Machine-learning estimates, not calculations

compound & symmetry & case & functional & remark & result \\
\hline
AlAs & F-43m, cubic & migration of the C_As–V_As pair, zinc-blende, net charge 0 & ML-r²SCAN & - & migration barrier 2.55 eV \\
zinc-blende GaAs & - & P–vacancy defect pair (PGa–VGa) & surrogate HSE06 & - & binding energy (positive if they attract) (P_Ga(+2) + v_Ga(-1) → P_Ga–v_Ga(+1)) 0.99 eV \\
alpha-Al2O3 & - & Sb–K defect pair (Sb_Al–K_i) & ML-estimated HSE06 & shallow levels aren't counted & transition level above valence band (-1/-3) 7.8 eV \\
wurtzite ZnO & P63mc & Lu on Zn's site next to interstitial H & ML-estimated HSE06 & shallow levels aren't counted & transition level above valence band (+2/0) 2.45 eV \\
monoclinic HfO2 & P21/c, monoclinic & Na–Zr defect pair (NaHf–ZrHf) & ML-predicted HSE06 & - & binding energy (positive if they attract) (Na_Hf(-1) + Zr_Hf(0) → Na_Hf–Zr_Hf(-1)) 0.03 eV \\
ordered Hf0.5Zr0.5O2 & Pc, monoclinic & B–H defect pair (B_Hf–H_i), ordered mixed crystal & surrogate HSE06 & - & binding energy (positive if they attract) (B_Hf(-1) + H_i(+1) → B_Hf–H_i(0)) 1.3 eV \\
GeO2 & P3121, trigonal & H interstitial migration, α-quartz, singly negative & ML-estimated r²SCAN & - & migration barrier 0.7 eV \\
CdTe & F-43m & B migration by the vacancy mechanism, zinc-blende, on Cd's site, paired with a vacancy of Cd, charge -1 & estimated r²SCAN & - & migration barrier 1.93 eV \\
SiC & F-43m, cubic & vacancy-mediated vanadium diffusion on the Si sublattice, 3C, singly positive & ML-HSE06 & - & migration barrier 6.28 eV \\
hexagonal La2O3 & - & Cl–Li defect pair (Cl_O–Li_i) & ML-predicted HSE06 & shallow levels aren't counted & transition level above valence band (+2/+1) 4.83 eV \\
monoclinic ZrO2 & P21/c & Sr on Zr's site next to interstitial Ni & surrogate HSE06 & shallow levels aren't counted & transition level above valence band (+1/0) 1.22 eV \\
Ge & Fd-3m, cubic & migration of the Au_Ge–V_Ge pair, diamond-cubic, singly negative & ML-r²SCAN & - & migration barrier 1.07 eV \\
α-GaN & - & As–S defect pair (AsGa–SN) & ML-estimated HSE06 & - & binding energy (positive if they attract) (Fermi level at mid-gap) -1.26 eV \\
rock-salt MgO & - & As–Be defect pair (As_O–Be_i) & ML-estimated HSE06 & - & binding energy (positive if they attract) (As_O(+1) + Be_i(+2) → As_O–Be_i(+3)) -0.36 eV \\
cuprite Cu2O & - & Na–Ti defect pair (NaCu–TiCu) & surrogate HSE06 & - & binding energy (positive if they attract) (Na_Cu(0) + Ti_Cu(0) → Na_Cu–Ti_Cu(0)) 0.17 eV \\
wurtzite AlN & - & I–Y defect pair (IN–YAl) & ML-estimated HSE06 & - & binding energy (positive if they attract) (between neutral defects) 0.4 eV \\